{"formula": "Bi (0001)/CaMoO4 (001) stack", "xc": "ML-r2SCAN+rVV10 with HSE06 band edges", "Schottky barrier Φ_n [eV]": 0.66}
{"formula": "WIn2O4(101) slab", "sg": "I4/mmm, no. 139", "xc": "ML-DFT-r2SCAN", "work function Φ [eV]": 4.16}
{"formula": "SrFrF3", "sg": "Pnma, no. 62", "xc": "ML-DFT-r2SCAN", "estimated VBM–CBM gap [eV]": 6.66}
{"formula": "Dy(OH)3", "sg": "P63/m", "case": "(10-11) surface, from the bulk band edges", "xc": "ML-DFT-r2SCAN", "remark": "4f levels left out", "VBM depth below vacuum [eV]": 5.75}
{"formula": "TiZnAs2O8(100) slab", "sg": "Cmm2, no. 35", "xc": "ML-DFT-r2SCAN", "VBM depth below vacuum [eV]": 7.96}
{"formula": "Li3In3SiTe4Se4", "sg": "Pc", "case": "(010) surface", "xc": "ML-r2SCAN+rVV10", "VBM depth below vacuum [eV]": 5.79}
{"formula": "1L BiOBr supported on Ti3C2Cl2", "xc": "ML-r2SCAN+rVV10", "unrelaxed work of adhesion [J/m^2]": 0.22}
{"formula": "bilayer PdOI2", "xc": "ML-r2SCAN+rVV10", "remark": "this method failed a lab check", "energy per unit area required to separate the layers [J/m^2]": 0.304}
{"formula": "glassy Ge28As16Se56", "xc": "ML-r2SCAN with HSE06's shift", "remark": "a learned potential made the glass; this method failed a lab check", "estimated Tauc gap [eV]": 1.40}
{"formula": "filled β-Mn-type Pt2Mo3N", "case": "neutral missing molybdenum atom, under molybdenum-rich conditions", "xc": "ML-DFT-r2SCAN", "formation energy [eV]": 2.43}
{"formula": "Ti3GeO8", "sg": "P2/m", "xc": "ML-r2SCANh", "clamped-ion dielectric permittivity ε(∞)": 5.69}
{"formula": "glassy Si27Ge9Te64", "xc": "ML-DFT-r2SCAN", "remark": "a learned potential made the glass", "static dielectric constant": 12.3}
{"formula": "In4AlMn2Ca5N11", "sg": "C2221, no. 20", "case": "neutral missing nitrogen atom, under nitrogen-rich conditions", "xc": "ML-DFT-r2SCAN", "formation energy [eV]": 0.55}
{"formula": "AlAs1−xSbx (x = 0.0625)/AlAs1−xPx (x = 0.0625) (substrate: GaAs(001))", "xc": "ML-HSE06 + SOC", "remark": "this method failed a lab check", "ΔE_c (second layer relative to the first layer) [eV]": 0.00}
{"formula": "Ag3RuBr8", "sg": "C222", "xc": "ML-DFT-HSE06", "estimated VBM–CBM gap [eV]": 0.00}
{"formula": "Sn16Fe9V9Ba2", "sg": "Pc, no. 7", "xc": "ML-DFT-r2SCAN", "estimated VBM–CBM gap [eV]": 0.00}
{"formula": "1L α-In2Se3 (tetrahedral In down) supported on Bi (0001)", "xc": "ML-r2SCAN+rVV10 with HSE06 band edges", "remark": "this method failed a lab check", "Schottky barrier Φ_n [eV]": 0.32}
{"formula": "Ag (001)/NbN (110) stack", "xc": "ML-r2SCAN+rVV10", "remark": "this method failed a lab check", "reversible work per unit area to separate the interface into two free surfaces [J/m^2]": 2.08}
{"formula": "Cu3Au (111)/brookite-structured TiO2 (001) stack", "xc": "ML-r2SCAN+rVV10 with HSE06 band edges", "Schottky barrier Φ_n [eV]": 0.59}
{"formula": "AgLuS2", "sg": "P6mm, no. 183", "xc": "ML-DFT-HSE06", "clamped-ion dielectric permittivity ε(∞)": 5.87}
{"formula": "SrBrF(001) slab", "sg": "Pnma, no. 62", "case": "from the bulk band edges", "xc": "ML-r2SCAN+rVV10", "VBM depth below vacuum [eV]": 7.47}
{"formula": "CuZr5ScTe2(001) slab", "sg": "Amm2, no. 38", "xc": "ML-DFT-r2SCAN", "work function Φ [eV]": 3.41}
{"formula": "CoAgPO4", "sg": "I-4, no. 82", "xc": "ML-r2SCAN+U+rVV10", "estimated VBM–CBM gap [eV]": 2.30}
{"formula": "Y2ZnO4", "sg": "I41/a, no. 88", "case": "zinc vacancy (v_Zn) diffusion, ion charge: 2, path: the easiest", "xc": "ML-HSE06 on a learned potential's paths", "migration energy barrier [eV]": 0.92}